Machine-learning estimates, not calculations

crystal; space group; system; functional; migration barrier [eV]
4H-SiC; P63mc, no. 186; vacancy-assisted diffusion of substitutional Au on Si sites, +1 charge state; surrogate r²SCAN; 4.12